Estimates from a network trained on simulations for possibly hypothetical materials

At the ML-r²SCAN+rVV10 level, a film of Th (111) on Ca2Nb2O7 (110) (remark: this method failed a lab check) shows a work of separation of 1.65 J/m².

At the ML-DFT-r2SCAN level, CoPb2SbO6 (space group Pnma) shows a mean electron mass of 2.73 electron masses.

According to ML-DFT-r2SCAN, the a-SiO2/a-HfO2 interface with Yb–Ti oxide interlayer (cation ratio 75:25) (remark: a learned potential made the glass; this method failed a lab check; the HfO2 is largely crystalline) has a threshold shift of -0.153 V.

At the ML-r²SCAN+U level, MoNiSiO6 (space group Cc) shows an energy of formation of -2.09 eV per atom.

At the ML-DFT-r2SCAN level, the copper indium gallium oxide Cu2InGaO4 (space group P-3m1) shows a shear modulus of 45.1 GPa.

According to ML-r²SCAN+rVV10, amorphous Sc17Ga61P22 (remark: a learned potential made the glass) has a formation energy of -0.34 eV/atom.

At the ML-r²SCAN+rVV10 level, the (01-12) surface plane of thallium scandium selenide TlScSe2 (space group R-3m) shows a surface energy of 0.50 J/m².

At the ML-DFT-r2SCAN level, a WSi3 gate on a-Al2O3 (remark: a learned potential made the glass) shows a unrelaxed work of separation of 1.31 J/m².

According to ML-DD-RSH-CAM, antisite Al on the P sublattice in Al3MgSiP5 (space group P1) (remark: further charges may be stable) has a transition level above valence band (+1/0) of 1.27 eV.

At the ML-DFT-r2SCAN level, Li2Ca2Zr3PbO10 (space group P-1) (temperature: 300) shows a mean lattice thermal conductivity with one isotope of each element at 300 K by the Boltzmann equation in r2SCAN of 2.04 W/(m K).

At the ML model of a dielectric-dependent hybrid with spin–orbit coupling level, AgNbO3/AgTaO3 on SrTiO3(001) (remark: this method failed a lab check) shows an electron barrier from the first layer into the second of 0.79 eV.

At the ML-DFT-r2SCAN level, the a-SiO2/a-HfO2 interface with Ra–Lu oxide interlayer (cation ratio 75:25) (remark: a learned potential made the glass; this method failed a lab check; the HfO2 is largely crystalline) shows a threshold shift of -0.906 V.